Properties predicted by machine learning.

tetragonal Nb2NiRh (space group No. 139) | ML-DFT-r2SCAN | wavelength (dip in reflectance): 433 nm
CaCu2SnGeSe4S2 (space group P-4m2) | ML-r2SCAN + spin-orbit coupling | conduction spin splitting coefficient α: 0.1628 eV Å